Surrogate-model predictions

{"formula": "Pm-3m SmRh(110) on R-3c Zr3O(0001)", "xc": "ML-r²SCAN+rVV10", "separation work [J/m2]": 3.32}
{"formula": "Fm-3m LaMg3(110) on P63/mmc Be(10-10)", "xc": "ML-r²SCAN+rVV10", "separation work [J/m2]": 2.37}
{"formula": "hexagonal Co (0001)/NaTl-type LiGa (110) junction", "xc": "ML-r²SCAN+rVV10", "separation work [J/m2]": 2.9}
{"formula": "B2 ErMg (110)/cubic Ho2O3 (110) junction", "xc": "ML-r²SCAN+rVV10", "remark": "this method failed a lab check: work of separation", "separation work [J/m2]": 2.36}
{"formula": "antifluorite Na2O (111)/monoclinic BiVO4 (110) junction", "xc": "ML-r²SCAN+rVV10", "separation work [J/m2]": 1.03}
{"formula": "cubic LuS (100)/orthorhombic Li2PdO2 (001) junction", "xc": "ML-r²SCAN+rVV10", "remark": "this method failed a lab check: work of separation", "separation work [J/m2]": 2.04}
{"formula": "trirutile MgSb2O6 (001)/cubic ScPtSb (100) junction", "xc": "ML-r²SCAN+rVV10", "separation work [J/m2]": 3.36}
{"formula": "I4/mcm Hf2Si(101) on P-62m SrAs(10-10)", "xc": "ML-r²SCAN+rVV10", "remark": "this method failed a lab check: work of separation", "separation work [J/m2]": 2.05}